Compound; Space group; System; Functional; Remark; Result
barium selenate; P2_1/c, #14; neutral O vacancy, O-rich limit; ML-r2SCAN; -; energy of formation 1.34 eV
film of Ti4O5(001) on ZnO(10-10); -; -; ML-r2SCAN+rVV10 with HSE06 band edges; this method failed a lab check; electron injection barrier -0.27 eV
LiCaFe10Sb2Pd4; R3, #146; -; ML-HSE06; -; estimated electronic band gap 0.00 eV
AgTiNbO5; P-1; (11-1) surface; ML-r2SCAN+rVV10; -; ionization energy 6.64 eV
LaTa3O9; C2/m; Tm on La's site, in the growth that favours it most; ML-r2SCAN with HSE06 band edges; further charges may be stable; midgap formation energy 0.80 eV
HfTe2/single-layer WSSe (Se side down) junction; -; -; ML-r2SCAN+rVV10 with HSE06 band edges; this method failed a lab check; electron injection barrier 1.53 eV
Sr6CaTi(LaO3)6; R-3, #148; -; ML-r2SCAN; -; direction-averaged phonon thermal conductivity of the isotopically pure crystal at 300 K from the Boltzmann transport equation with r2SCAN 2.21 W/(m·K)
bilayer TaNi2S2; -; -; ML-r2SCAN+rVV10; this method failed a lab check; separation energy per unit area 0.379 J/m²
antimony; R-3m, #166; dilute limit of Pd doping; ML-r2SCAN+rVV10; -; enthalpy of solution from the pure element 0.13 eV
La3Hf18Ge3N31; P-31m, #162; La vacancy migration, ion charge: 3, path: the easiest; ML-r2SCAN on a learned potential's paths; -; migration energy barrier 2.74 eV
BaMgPt2O6; P-31m, #162; substitutional Ni on the Pt site; ML-r2SCAN with HSE06 band edges; further charges may be stable; acceptor ionization energy (0/-1) 1.59 eV
ZnSe/AlAs1−xPx (x = 0.4375) heterojunction, coherently strained to (110)-oriented GaAs; -; -; ML-HSE06 with spin–orbit coupling; this method failed a lab check; Ec(second layer) - Ec(first layer) 0.04 eV
ordered Cd0.2Zn0.8Se; I-4m2, #119; substitutional Tb on the Cd site; ML-HSE06; "further charges may be stable; 4f levels left out"; donor level (+1/0) above Ev 2.10 eV
IrLa on ZrO2; -; -; ML-r2SCAN; "a learned potential made the glass; this method failed a lab check"; eWF 3.58 eV
ordered K0.5Li0.5ScV2O7; P2_1, #4; (100) slab; ML-BEEF-vdW, on RPBE's structures; -; adsorption energy ΔE_ads of OOH calculated with the BEEF-vdW functional 4.45 eV
Pt5WGa; P4/mmm; -; ML-r2SCAN; -; compression modulus 247 GPa
Fe6CoGe; P4/mmm, #123; -; ML-r2SCAN; -; unscreened plasma frequency 5.29 eV
Cd3BeSe4; P-43m, #215; Cd_Be + Be_Cd antisite pair, charge: 0; ML-r2SCAN+rVV10; -; E_f (close antisite pair) -0.09 eV
Lu3Ca on ZrO2; -; -; ML-r2SCAN; "a learned potential made the glass; this method failed a lab check"; eWF 3.55 eV
AlxGa1−xSb (x = 0.875)/In0.25Al0.75As0.625Sb0.375 heterojunction, coherently strained to (001)-oriented In0.25Ga0.75Sb; -; -; ML-HSE06 with spin–orbit coupling; this method failed a lab check; Ev(first layer) - Ev(second layer) 0.07 eV
Ba4SiRu3O12; R-3m, #166; -; ML-r2SCAN; without LO-TO splitting; ω_max(Γ) 790 cm-1
MgZr2Rh; P4/mmm, #123; -; ML-r2SCAN; -; E_form -0.37 eV per atom
Hf3MoAu2Cr3; P-62m, #189; -; ML-r2SCAN; -; compression modulus 140 GPa
KCrO3F; P21/c; -; ML-r2SCAN; without LO-TO splitting; ω_max(Γ) 1041 cm-1
Ca2NiTe4S10Cl2; P-1, #2; T/K = 300; ML-r2SCAN+U; -; lattice contribution to thermal conductivity in the isotopically pure limit 0.82 W/(m·K)
ordered TiIn0.5Al0.5; Cmcm, #63; -; ML-r2SCAN; -; compression modulus 104 GPa
BaAl4O7; Pnma; -; ML-r2SCAN; -; direction-averaged phonon thermal conductivity of the isotopically pure crystal at 300 K from the Boltzmann transport equation with r2SCAN 1.99 W/(m·K)
ZrSnGe; P2_1/m, #11; -; ML-r2SCAN; -; compression modulus 97 GPa
KScCr2O8; P-3m1, #164; neutral K vacancy, K-rich limit; ML-r2SCAN+U; -; energy of formation 6.30 eV
Zr0.6Sc0.4O1.8/GaN; -; -; ML-r2SCAN with hybrid band edges; "a learned potential made the glass; this method failed a lab check"; Ec(insulator) - Ec(semiconductor) 1.47 eV
ThSiSe4; I4_1/amd, #141; -; ML-r2SCAN; -; E_form -1.25 eV per atom
EuMoO4Cl; Pn-3m, #224; Eu_Mo + Mo_Eu antisite pair, charge: 0; ML-r2SCAN; -; E_f (close antisite pair) 5.11 eV